Surrogate-model predictions

We ran surrogate HSE06 on the 1NN complex of the Si_Hf substitutional defect with F at a site normally held by O in HfZrO4 [Pc] (an ordered alloy) and found that its binding energy with the Fermi level at the conduction band's bottom is 1.11 eV.